Estimates, from a fitted model

Columns: ML-estimated static dielectric constant; ML-estimated tensile modulus [GPa]
Cs₂Ge₂Pb₃O₉: 16, 48
Sr₅Nb₂N₂O₁₅: 16, 90
Ba₂Sr₃SCl₂O₅: 10, 66
Cu₀.₈Pd₀.₂Br₂: 7.4, 20
Cs2CdH4Se4: 7.4, 17
K₃BaB₇WS₁₅: 8, 30
LaO₆SbSr₂: 18, 150
MnS₂Ag₂O₈: 9, 50
cubic BaHf₀.₆₂Ti₀.₃₈O₃ (Pm3̄m): 61, 260
Li2TiZnS4: 9, 44
EuH₂C₂S₆: 6.7, 23
orthorhombic GdAuO₃ (Pnma): 13, 140
La₂MgZrO₆: 26, 200
LiGdAs₄O₈: 10, 59
BaGeTeO₆: 9, 120
NiAg₄W₃O₁₂: 15, 72